# Properties predicted by machine learning for known or invented materials (not calculations)

Crystal	Space group	Method	Minimum Drude plasma frequency over polarization directions [eV]
orthorhombic ordered Ba0.5Sr1.5Ir	Cmcm, No. 63	ML-r2SCAN meta-GGA	1.56
tetragonal InIr2Rh	P4/mmm, No. 123	ML-r2SCAN meta-GGA	4.91
hexagonal LaCo3Ge2	P6_3/mmc, No. 194	ML-r2SCAN meta-GGA	2.17
Rh4In2SnSb	P-1	ML-r2SCAN meta-GGA	3.37
monoclinic Sr3Ag2As4	C2/m, No. 12	ML-r2SCAN meta-GGA	0.86
monoclinic CuV5O12	C2/m, No. 12	ML-r2SCAN meta-GGA	0.34
monoclinic Hf5Fe6Ge	P2/m, No. 10	ML-r2SCAN meta-GGA	1.86
tetragonal SrInP	P4/nmm, No. 129	ML-r2SCAN meta-GGA	2.11
tetragonal Mo4Ir5Zn	P4/mmm, No. 123	ML-r2SCAN meta-GGA	5.23
orthorhombic GaLa2PdIn3Ge2	Amm2, No. 38	ML-r2SCAN meta-GGA	3.03
monoclinic PtTeS	C2/m, No. 12	ML-r2SCAN+rVV10	1.35
hexagonal La3IrGa3Sn2	P-62m, No. 189	ML-r2SCAN meta-GGA	2.51
hexagonal Hf3Ti2Sb3	P6_3/mcm, No. 193	ML-r2SCAN meta-GGA	2.19
hexagonal ScNi2Sb	P6_3/mmc, No. 194	ML-r2SCAN meta-GGA	2.39
monoclinic CaY2Ni4In2	C2/m, No. 12	ML-r2SCAN meta-GGA	2.70
tetragonal SrY2Ni2B2N3	I4/mmm, No. 139	ML-r2SCAN meta-GGA	1.80